NbN(10-10) (P-6m2)/HgCdO<sub>2</sub>(100) (C2/m) contact, coincidence cell 2
functional: ML-r2SCAN+rVV10 with HSE06 band edges
remark: this method failed a lab check
electron injection barrier: 0.10 eV